Estimates from a network trained on simulations for real and hypothetical materials (not simulated directly):

Zn on Cu's site in AgCu3O2 [R-3m] was studied in ML-HSE06 hybrid DFT (remark: further charges may be stable), where its ε(0/+) − Ev equals 1.4 eV.
A Sm substitutional on Ra in orthorhombic Ra4MoW3O16 [Pmn21, orthorhombic] was studied in ML-HSE06 hybrid DFT (remark: further charges may be stable; 4f levels left out), where its ε(0/+) − Ev equals 4.0 eV.
Within ML-r²SCAN with HSE06 band edges, an O self-interstitial in monoclinic LaSbO4 [P21/c, monoclinic] (remark: further charges may be stable) is found to have an ε(0/+) − Ev of 1.2 eV.
Within ML-r²SCAN+rVV10 with HSE06 band edges, a Ba substitutional on K in cubic CsK2Sb [Fm-3m, cubic] (remark: further charges may be stable) is found to have an ε(0/+) − Ev of 1.8 eV.